| Crystal | Functional | Remark | Electron barrier [eV] |
|---|---|---|---|
| single-layer SnO/ZrSiTe interface | ML-r2SCAN+rVV10 with HSE06 band edges | this method failed a lab check | 2.22 |
| monolayer SnSe2 on Cu(100) | ML-r2SCAN+rVV10 with HSE06 band edges | this method failed a lab check | 0.14 |
| single-layer HfSe$_2$/RhTe$_2$ interface | ML-r2SCAN+rVV10 with HSE06 band edges | this method failed a lab check | 0.33 |
| single-layer BiOBr/TiC(100) interface | ML-r2SCAN+rVV10 with HSE06 band edges | this method failed a lab check | -0.20 |
| monolayer GeSe on W(110) | ML-r2SCAN+rVV10 with HSE06 band edges | this method failed a lab check | 0.96 |
| single-layer ZrNCl/In(101) interface | ML-r2SCAN+rVV10 with HSE06 band edges | this method failed a lab check | 0.16 |
| single-layer GaTe/TaN(100) interface | ML-r2SCAN+rVV10 with HSE06 band edges | this method failed a lab check | 0.47 |
| single-layer BiOCl/Os(0001) interface | ML-r2SCAN+rVV10 with HSE06 band edges | this method failed a lab check | -0.11 |
| single-layer ZrNCl/Sb(01$\bar{1}$2) interface | ML-r2SCAN+rVV10 with HSE06 band edges | this method failed a lab check | 0.19 |
| single-layer WSi$_2$N$_4$/RuO$_2$(110) interface | ML-r2SCAN+rVV10 with HSE06 band edges | this method failed a lab check | 2.06 |
| single-layer GaSe/ZrSiSe interface | ML-r2SCAN+rVV10 with HSE06 band edges | this method failed a lab check | 1.60 |
| single-layer MoTe$_2$/Zr(10$\bar{1}$0) interface | ML-r2SCAN+rVV10 with HSE06 band edges | this method failed a lab check | 0.71 |
| single-layer HfSe$_2$/TiN(100) interface | ML-r2SCAN+rVV10 with HSE06 band edges | this method failed a lab check | 0.14 |
| monolayer GaTe on TiSe2 | ML-r2SCAN+rVV10 with HSE06 band edges | this method failed a lab check | 1.67 |
| single-layer BiOBr/Cr(110) interface | ML-r2SCAN+rVV10 with HSE06 band edges | this method failed a lab check | -0.58 |
| single-layer PdS$_2$/PdBi$_2$ interface | ML-r2SCAN+rVV10 with HSE06 band edges | this method failed a lab check | 0.40 |